At the ML-r²SCAN level, triclinic Cd₁₁Li₁₈Si₉AsHS₃₉ in P1 shows a shear modulus of 17 GPa.
According to ML-r2SCAN+U, Ba2NdWO6 in Fm-3m has a shear modulus of 59 GPa.
At the ML-r2SCAN+U level, tetragonal W₃PdMn₂O₁₂ in I4₁/amd shows a shear modulus of 55 GPa.
According to ML-r2SCAN+rVV10, tetragonal Ir₄ScZr in I4̄m2 has a shear modulus of 115 GPa.